MgBeSi2N4 [Pc]
functional: ML-r2SCAN+rVV10
effective mass (holes): 1.79 m0

TiZnSrGeO6 [Pc]
functional: ML-HSE06
estimated band-gap energy: 4.69 eV

melt-quenched amorphous Si0.49Al0.46Ti0.05O1.77
functional: ML-r2SCAN
remark: a learned potential made the glass
estimated gap with tail states: 3.29 eV

GaScTe3 [R3m]
functional: ML-r2SCAN+rVV10
formation energy per atom: -0.90 eV atom⁻¹

shcherbinaite-structured V2O5(001)/Tl(0001) interface
functional: ML-r2SCAN+rVV10
remark: this method failed a lab check
ideal work of separation: 0.81 J m-2

SnPdS4 [C2/m]
functional: ML-r2SCAN and r2SCAN+rVV10
high-frequency dielectric constant: 11.2

MoNa2Cl6 [R-3]
functional: ML-r2SCAN+U+rVV10
average electron effective mass: 3.5 m0

Cc Cu2GeS3(010) with a P6/mmm YSi2(10-11) overlayer
functional: ML-r2SCAN+rVV10 with HSE06 band edges
remark: this method failed a lab check
n-type barrier height: 0.45 eV

Y2BaK7B15O30 [R32]
functional: ML-r2SCAN
average electron effective mass: 0.65 m0

Rh12Pt5Ta2Y5 [Cmmm]
functional: ML-r2SCAN
bulk modulus K: 193 GPa

PtTe contact to ZrSe2 monolayer
functional: ML-r2SCAN+rVV10 with HSE06 band edges
remark: this method failed a lab check
n-type barrier height: 0.24 eV

melt-quenched amorphous AlSiOxNy (Al:Si = 65:35, O:N = 72:28)
functional: ML-r2SCAN
remark: a learned potential made the glass
estimated gap with tail states: 3.40 eV